Rough figures, taken from calculations and perturbed at random

1. α-Al2O3 (space group R-3c), Ca on Al's site next to Ga on Al's site: approximate DFT-HSE06 (remark: some electrons of Ca_Al–Ga_Al(-3) may be the host's own; some electrons of Ga_Al(-2) may be the host's own) binding energy E_b for Ca_Al[-] + Ga_Al[2-] → (Ca_Al-Ga_Al)[3-] (isolated defects minus complex) -1.03 eV
2. 4H-silicon carbide, O_i-Ga_Si associate: approximate DFT-HSE06 trap level E_t − E_v (0/-) 1.88 eV
3. monoclinic hafnium oxide, V_Hf-S_O associate: approximate DFT-HSE06 (remark: S_O–v_Hf can rearrange into a lower defect; v_Hf(-4) may not be converged) binding energy E_b for S_O[0] + V_Hf[4-] → (S_O-V_Hf)[4-] (isolated defects minus complex) 2.06 eV